Predictions of a model fitted to DFT for known or invented materials (not calculations):

NiCoCr4S8 (space group F-43m), S vacancy
functional: ML-DD-RSH-CAM
remark: further charges may be stable
(0/−) acceptor level above the valence band: 1.48 eV

AgCuS (001) covered by Ac (110)
functional: ML-r2SCAN+rVV10 with HSE06 band edges
remark: this method failed a lab check
n-type SBH: 0.41 eV

non-crystalline Si-Sc-O-N (cation ratio Si:Sc = 55:45, N/(N+O) = 0.36)
functional: ML-hybrid DFT (HSE06)
remark: a learned potential made the glass
estimated bandgap with tail states: 4.16 eV

Sc3AlB4 (space group Pmmm)
functional: ML-hybrid DFT (HSE06)
estimated band-gap energy: 0.00 eV

PtMoTe4 (space group P2_1/m, no. 11)
functional: ML-r2SCAN, quasi-harmonic to first order
average linear CTE at 300 K (r2SCAN): 11.4 10⁻⁶/K

K(H2SO3)(HSO3) (space group P21/c)
functional: ML-r2SCAN+rVV10
valence-band hole effective mass: 13.0 m0

IrSe2 (space group P-3m1), neutral Se vacancy, Se-rich
functional: ML-r2SCAN+rVV10
E_form: 1.90 eV

Th4AuAs3 (space group Pm-3m, no. 221), (110) slab
functional: ML-RPBE
energy of hydrogen adsorption with the revised Perdew–Burke–Ernzerhof (RPBE) functional: -0.43 eV

Ag (100)/Mo2N (100) stack, coincidence cell 2
functional: ML-r2SCAN+rVV10
remark: this method failed a lab check
ideal work of separation: 2.33 J/m²

Ti3Fe2Be (space group P4/mmm, no. 123), (100) slab
functional: ML-DFT (r2SCAN)
surface energy per unit area: 2.62 J/m²

GdLaO3 (space group R-3, no. 148)
functional: ML-DFT (r2SCAN)
rigidity modulus: 45.8 GPa

GaP (100)/t-ZrO2 (100) stack, coincidence cell 2
functional: ML-r2SCAN+rVV10
remark: this method failed a lab check
ideal work of separation: 1.22 J/m²

FeGe in contact with Ge (110)
functional: ML-DFT (r2SCAN)
specific interface energy γ_i: 1.44 J/m²

Ti6NiZn (space group Pm-3, no. 200), (110) slab
functional: ML-DFT (r2SCAN)
vacuum work function: 3.44 eV

BiSiBS5 (space group P31)
functional: ML-DFT (r2SCAN)
enthalpy of formation: -0.51 eV atom⁻¹

C5H5NaN5O3 (space group P-1)
functional: ML-hybrid DFT (HSE06)
estimated band-gap energy: 3.65 eV

V2C in contact with ZnO (000-1)
functional: ML-r2SCAN with HSE06 band edges
remark: this method failed a lab check
n-type SBH: 0.06 eV

Cs3TcN3 (space group C2/m, no. 12)
functional: ML-DFT (r2SCAN)
enthalpy of formation: -0.38 eV atom⁻¹

In0.25Ga0.75As0.5625Sb0.4375/InPSb (Sb fraction 0.5625) heterojunction, pseudomorphic on InP(001)
functional: ML-HSE06 + SOC
remark: this method failed a lab check
conduction band offset (second layer relative to the first layer): 0.05 eV

AlGaAs (Al fraction 0.125)/ZnSeTe (Te fraction 0.0625) heterojunction, pseudomorphic on AlP(110)
functional: ML-HSE06 + SOC
remark: this method failed a lab check
conduction band offset (second layer relative to the first layer): -0.01 eV

NaF (100)/SrTiO3 (110)
functional: ML-r2SCAN+rVV10 with HSE06 band edges
valence band offset (film relative to the substrate): -2.77 eV

FeB4 in contact with AlN (0001)
functional: ML-r2SCAN with HSE06 band edges
remark: this method failed a lab check
n-type SBH: 2.44 eV

NaFeSeS (space group I-4, no. 82)
functional: ML-hybrid DFT (HSE06)
estimated band-gap energy: 2.22 eV

Tl2HgSiS4 (space group I-42m, no. 121)
functional: ML-hybrid DFT (HSE06)
ion-clamped dielectric constant: 6.85

manganese iron cyclotetraphosphate (MnFeP4O12) (space group C2/c, no. 15)
functional: ML-HSE06, on the structure from r2SCAN+U
ion-clamped dielectric constant: 2.59

AlHf3N2 (space group P6_3/mmc, no. 194)
functional: ML-r2SCAN, quasi-harmonic to first order
average linear CTE at 300 K (r2SCAN): 7.1 10⁻⁶/K

Au2BeIn2Ti5 (space group Cm, no. 8), (010) slab
functional: ML-r2SCAN+rVV10
surface energy per unit area: 1.84 J/m²

ZrZn in contact with Cd2SeTe (001)
functional: ML-DFT (r2SCAN)
specific interface energy γ_i: -0.16 J/m²

Rb2Ge4O9 (space group P-62m)
functional: ML-r2SCAN+rVV10
enthalpy of formation: -1.93 eV atom⁻¹

Ti4Tc5Zn (space group Pmmn, no. 59)
functional: ML-DFT (r2SCAN)
enthalpy of formation: -0.41 eV atom⁻¹

Ba2Si3O8 (space group P21/c), As on Si's site
functional: ML-hybrid DFT (HSE06)
remark: further charges may be stable
(+/0) donor level above the valence band: 3.62 eV

Hf4Co3Pd9 (space group P4/mmm, no. 123), (101) slab
functional: ML-DFT (r2SCAN)
vacuum work function: 4.37 eV